Predictions of a model fitted to DFT for known or invented materials (not simulated directly).

When melt-quenched amorphous In0.69Zn0.18Ge0.13O1.475 is calculated with ML-DFT (r2SCAN) (remark: a learned potential made the glass), the static k value is 14.9. When melt-quenched amorphous Si0.47Sr0.35Mg0.18O1.47 is calculated with ML-DFT (r2SCAN) (remark: a learned potential made the glass), the static k value is 8.7. When amorphous Al98Si2 oxynitride with 39% N is calculated with ML-DFT (r2SCAN) (remark: a learned potential made the glass), the static k value is 9.2. We ran ML-DFT (r2SCAN) on melt-quenched amorphous La0.59Al0.24Hf0.17O1.585 (remark: a learned potential made the glass) and found that its static k value is 21.0.